ML-r²SCAN+rVV10 with HSE06 band edges predicts that cubic perovskite rubidium calcium fluoride (100)/indium monoselenide (0001) (P-6m2) has a conduction offset (film less substrate) of 4.91 eV. ML-r²SCAN+rVV10 with HSE06 band edges predicts that hexagonal gallium nitride (11-20)/tetragonal InGaAs2 (100) [zincblende (110)], lattice match 2 has a conduction offset (film less substrate) of 1.10 eV. ML-r²SCAN+rVV10 with HSE06 band edges predicts that tetragonal platinum(II) sulfide (101)/matlockite-type barium hydride bromide (001), lattice match 2 has a conduction offset (film less substrate) of -1.44 eV. ML-r²SCAN+rVV10 with HSE06 band edges gives tetragonal silver aluminum selenide (101)/cubic zinc selenide (110) a conduction offset (film less substrate) of 0.01 eV. ML-r²SCAN+rVV10 with HSE06 band edges gives silica (101) (I-42d)/orthorhombic yttrium borate (100) a conduction offset (film less substrate) of -0.34 eV. ML-r²SCAN+rVV10 with HSE06 band edges gives hexagonal sodium arsenide (0001)/tetragonal magnesium hydride (110) a conduction offset (film less substrate) of -1.16 eV. ML-r²SCAN+rVV10 with HSE06 band edges predicts that orthorhombic CaNb2O4 (010)/orthorhombic tin monosulfide (100) has a conduction offset (film less substrate) of 2.03 eV. ML-r²SCAN+rVV10 with HSE06 band edges predicts that cubic boron phosphide (110)/cubic potassium magnesium fluoride (100) has a conduction offset (film less substrate) of -4.74 eV.